Machine-learning estimates, not calculations

Within estimated hybrid DFT (HSE06), Hfᵢ migration in YF₃ (Pnma, no. 62) (orthorhombic, q = +2) is found to have a migration barrier of 1.85 eV. Within surrogate hybrid DFT (HSE06), Se migration by the interstitial mechanism in HfO2 (P21/c) (monoclinic, charge +2) is found to have a migration barrier of 2.66 eV. Diffusion of the Zr_Si-V_Si complex in Si (Fd-3m, no. 227) (diamond-cubic, q = +1) was studied in surrogate DFT (r2SCAN), where its migration barrier equals 2.41 eV. Cuᵢ migration in SiC (P6₃mc, no. 186) (4H, q = +2) was studied in ML-predicted DFT (r2SCAN), where its migration barrier equals 1.66 eV. P migration by the interstitial mechanism in GeO2 (P42/mnm) (rutile, charge -1) was studied in estimated DFT (r2SCAN), where its migration barrier equals 1.55 eV. Within surrogate DFT (r2SCAN), Sbᵢ migration in ZrO₂ (P4₂/nmc, no. 137) (tetragonal, q = -1) is found to have a migration barrier of 0.95 eV. Tiᵢ migration in BeO (P6₃mc, no. 186) (wurtzite, q = +2) was studied in estimated hybrid DFT (HSE06), where its migration barrier equals 1.24 eV.